Formula & Space group & Theory & Imaginary part of the dielectric constant due to interband transitions at 0.75 eV \\
\hline
tetragonal Zn$_{7}$CuSr$_{2}$ & P$\bar{4}$m2, No. 115 & ML-r²SCAN & 46.8 \\